Machine-learning estimates, not calculations

Formula & Space group & Case & Method & Remark & Result \\
\hline
InP & F-43m & mobile interstitial Pd in the +2 charge state, zinc-blende & estimated r2SCAN & - & migration energy 0.97 eV \\
θ-Al2O3 & - & N_O-Sr_Al complex & surrogate HSE06 & - & neutral-state association energy 1.51 eV \\
crystalline InGaZnO4, with Ga and Zn ordered in rows & - & complex of Cd in place of one Ga atom and a Ge atom occupying a Zn site & ML-estimated HSE06 & - & binding energy (positive if they attract) (Cd_Ga(0) + Ge_Zn(+2) → Cd_Ga–Ge_Zn(+2)) 0.19 eV \\
monoclinic HfO2 & P21/c & N substituting for O paired with an interstitial Ni atom at nearest-neighbour distance & ML-predicted HSE06 & shallow levels aren't counted & -2/-3 level, VBM-referenced 5.66 eV \\
beta-Si3N4 & P63/m & V_N defect in the first coordination shell of Re substituting for Si & estimated HSE06 & shallow levels aren't counted & +1/0 level, VBM-referenced 1.9 eV \\
wurtzite GaN & - & B on Ga's site next to Cl on N's site & ML-estimated HSE06 & - & Fermi-level-dependent binding energy at the valence band's top 1.01 eV \\
4H-SiC & - & scandium replacing a silicon atom paired with a nitrogen interstitial & ML-predicted HSE06 & shallow levels aren't counted & ε(+1/0) − E_V 0.62 eV \\
diamond cubic Si & - & Be on Si's site next to Se on Si's site & ML-estimated HSE06 & - & binding energy associated with Be_Si(-2) + Se_Si(+2) → Be_Si–Se_Si(0) 2.11 eV \\
rhombohedral LaAlO3 & - & mobile interstitial Sn [+2] & ML-r2SCAN & - & activation energy for migration 1.41 eV \\
TaC & Fm-3m & Ga migration by the vacancy mechanism, rock-salt, on C's site, paired with a vacancy of C & ML-r2SCAN & - & migration barrier 4.12 eV \\
ZrSiO4 & I41/amd & nearest-neighbor pair of a Ni atom occupying a Zr site and a Nb_Zr substitution & ML-HSE06 & - & binding energy with pair and constituents neutral 2.74 eV \\
monoclinic ZrO2 & - & nearest-neighbor pair of gallium replacing a zirconium atom and boron substituting for zirconium & ML-HSE06 & shallow levels aren't counted & ε(+1/0) − E_V 0.7 eV \\
zircon-type HfSiO4 & - & P substituting for Si adjacent to Ta occupying one Hf site & ML-estimated HSE06 & - & charge-conserving binding energy for P_Si(+1) + Ta_Hf(0) → P_Si–Ta_Hf(+1) 0.2 eV \\
Hf0.5Zr0.5O2 in hafnia's polar orthorhombic form, with Hf and Zr in alternate (001) planes & - & Y replacing a Hf atom paired with a V_Zr vacancy & ML-HSE06 & shallow levels aren't counted & transition level for -1/-2 relative to the VBM 1.85 eV \\
wurtzite AlN & P63mc & Hf_Al substitution next to a Si atom occupying a N site & ML-predicted HSE06 & - & fixed-charge binding energy for Hf_Al(+1) + Si_N(+3) → Hf_Al–Si_N(+4) -0.75 eV \\
Si2N2O & Cmc21 & substitutional F on the N sublattice next to Zn on the Si site & surrogate HSE06 & shallow levels aren't counted & ε(+1/0) referenced to the valence band edge 1.09 eV \\
BAs & F-43m & Ge_B bound to a nearest-neighbour B vacancy [-1], zinc-blende & estimated r2SCAN & - & energy barrier for diffusion (excluding formation) 3.55 eV \\
La2O3 & - & -3 state of vacancy-mediated Ta_La (V_La partner), hexagonal & ML-estimated r2SCAN & - & energy barrier for diffusion (excluding formation) 1.89 eV \\
bixbyite In2O3 & - & molybdenum substituting for indium next to molybdenum substituting for indium & ML-HSE06 & shallow levels aren't counted & transition level below conduction band (+4/+3) 1.01 eV \\
fluorite CaF2 & - & Te on F's site next to interstitial O & estimated HSE06 & - & energy lowering upon pairing, Te_F(+2) + O_i(0) → Te_F–O_i(+2) 2.41 eV \\
In0.5Ga0.5As, with In and Ga in alternate (001) planes (the real alloy is mostly random) & - & Cd_Ga substitutional defect directly beside a single Sc atom replacing In & estimated HSE06 & - & equilibrium binding energy at the valence band's top 0.01 eV \\
MgO & Fm$\bar{3}$m & vanadium at an interstitial site neighboring N at an interstitial site & ML-HSE06 & - & association energy (N$_\text{i}^{2+}$ + vanadium$_\text{i}^{3+}$ -> (N$_\text{i}$–vanadium$_\text{i}$)$^{5+}$, > 0 is attractive) -1.8 eV \\
α-quartz SiO2 & P3221 & Lu substituting for Si and an interstitial K atom on neighbouring sites & estimated HSE06 & - & pair binding energy at total charge +1 0.75 eV \\
bixbyite Y2O3 & - & C_Y-K_i complex & ML-estimated HSE06 & - & reaction energy gain for C_Y(-4) + K_i(+1) → C_Y–K_i(-3) 2.43 eV \\
BN & F-43m & In on B's site next to Mo on B's site & ML-predicted HSE06 & shallow levels aren't counted & transition level above valence band (+3/+2) 1.02 eV \\
cuprite Cu2O & - & complex of a C_Cu substitution and a V_Cu vacancy & estimated HSE06 & shallow levels aren't counted & 0/-1 thermodynamic level (from VBM) 1.77 eV \\
zinc-blende GaAs & F-43m & B_Ga-Cl_i pair & estimated HSE06 & - & defect-pair binding energy for B_Ga(0) + Cl_i(+1) → B_Ga–Cl_i(+1) 0.42 eV \\
2H-MoS2 & P63/mmc & interstitial Be next to interstitial K & ML-HSE06 & shallow levels aren't counted & transition level above valence band (+2/+1) 0.59 eV \\
anatase TiO2 & - & Na_Ti-Sb_Ti pair & ML-HSE06 & - & energy lowering upon pairing, Na_Ti(+1) + Sb_Ti(+1) → Na_Ti–Sb_Ti(+2) 0.11 eV \\
zinc-blende AlAs & - & S on the As sublattice with substitutional N on the As site as its nearest neighbour & estimated HSE06 & - & binding energy of the neutral pair 0.05 eV \\
C & Fd-3m & first-neighbour pair formed by Te substituting for C and S on the C sublattice & ML-estimated HSE06 & shallow levels aren't counted & transition level below conduction band (+2/+1) 3.22 eV \\
α-quartz GeO2 & - & Ag atom occupying a Ge site next to a vacancy on the O site & surrogate HSE06 & shallow levels aren't counted & (+1/0) level measured from the valence band maximum 2.13 eV \\